Machine-learning estimates, not calculations

{"compound": "baddeleyite (ZrO2)", "system": "Ta-on-Zr substitution next to a single Nb atom replacing Zr", "method": "estimated HSE06", "remark": "shallow levels aren't counted", "(+2/+1) level measured from the valence band maximum [eV]": 3.63}